Machine-learning estimates for possibly hypothetical materials (not first-principles results).

Calculations on CoGa6La (P4/mmm, no. 123) with ML-GGA-PBEsol yield an average volume per atom of 17 Å³ per atom.
With ML-HSE06, we obtain for Sb on Ta's site in MgTa3TiSbO11 (Pna21) (remark: further charges may be stable) a trap depth E_c − E_t (+/0) of 1.8 eV.
Calculations on NbCoAl5 (P4/mmm) with ML-r²SCAN yield an absorptive part of the interband relative permittivity at 3 eV of 13.
With ML-r²SCAN+rVV10, we obtain for CuKSe4 (P2_12_12_1, no. 19) a highest zone-centre LO frequency of 260 cm^-1.
Calculations on BaGePd4 (I4/m, no. 87) with ML-r²SCAN yield a magnetic moment of 0.00 μ_B/atom.
Calculations on BBa2Cu2F12 (P-1, no. 2) with ML-r²SCAN yield a F_vib(50 K) of 57 meV atom⁻¹.
With ML-r²SCAN, we obtain for H3Os2Sc2 (Pbam, no. 55) an energy of cohesion of 5.0 eV atom⁻¹.
Calculations on CaNi4Ti3 (R-3m, no. 166) with ML-r²SCAN yield a resistivity–mean free path product along the best axis of 15 ×10⁻¹⁶ Ω m².
Calculations on N at the O position in AgFO4Sn2 (P3_2, no. 145) with ML-HSE06 (remark: further charges may be stable) yield a trap depth E_c − E_t (+/0) of 1.9 eV.
With ML-r²SCAN+rVV10, we obtain for GeSe6Si2 (Ibam, no. 72) a stiffness coefficient c13 of 12 GPa.
With ML-r²SCAN+rVV10, we obtain for tin(II) carbonate (SnCO3) (P-31m, no. 162) a m*_DOS (electrons) of 1.7 mₑ.
Calculations on Sr4La4AlCr3Tc4O24 (Cmc21) with ML-r²SCAN yield a predicted E_g (direct) of 0.7 eV.
With ML-HSE06, we obtain for neighborite (sodium magnesium fluoride) an optical anisotropy Δn of 0.00.
With ML-r²SCAN, we obtain for Bi4Pd3Sr2 (I4/mmm, no. 139) a ρ_calc of 9.0 g/cm^3.
With ML-r²SCAN, we obtain for HfLiMgNbO6 (R3, no. 146) (for T = 300 K) a median phonon mean free path for heat conduction of 46 nm.
With ML-r²SCAN+U, we obtain for Fe2O5Rb4 (P2_1/c, no. 14) (for T = 300 K) a lattice thermal conductivity κ_l in the c direction of 1.0 W/mK.